Machine-learning estimates, not calculations

1. o-HfO2 (space group Pca21), C on O's site next to Lu on Hf's site: ML-HSE06 (remark: shallow levels aren't counted) +3/+2 ionization level above the VBM 3.01 eV
2. diamond-cubic Ge (space group Fd-3m), Na_i defect directly beside P substituting for Ge: ML-estimated HSE06 (remark: shallow levels aren't counted) +2/0 charge-state transition energy above the VBM 0.52 eV
3. wurtzite AlN, Al_N substitutional defect and the K interstitial on neighbouring sites: ML-predicted HSE06 (remark: shallow levels aren't counted) transition level above valence band (0/-1) 4.07 eV
4. c-Si, Cr_i-H_i pair: ML-HSE06 (remark: shallow levels aren't counted) energy of the +1/0 transition above the valence band top 0.24 eV